Machine-learning estimates for materials that may not exist (not calculations).

Calculations on Mg3B2O6 (P-1) with ML-r2SCAN yield a static dielectric constant of 7.6.